Approximate values: calculated results with some random noise added.

The short answer is that the approximate DFT-r2SCAN unrelaxed work of separation for a-ZrO2 covered by crystalline Ag3Cu, with 4.5 O/nm² at the interface (remark: a learned potential made the glass) is 2.86 J/m².
What does approximate DFT-HSE06 give for the binding energy (positive if they attract) (between neutral defects) of a complex of Sr substituting for Hf and an O vacancy defect (Sr_Hf–Vac_O) in ordered Hf0.5Zr0.5O2 (Pc, ordered alloy)? 7.16 eV.
Approximate DFT-HSE06 predicts the binding energy (positive if they attract) (between neutral defects) for Be on Ga's site next to O on As's site in zinc-blende GaAs (F-43m) to be about 1.28 eV.
At the approximate DFT-HSE06 level, the top of the highest hop in which the guest moves for Vac_Si-mediated Sn_Si diffusion in 4H-SiC (P63mc, net charge 0, unpaired electrons: 2) is about 5.7 eV.
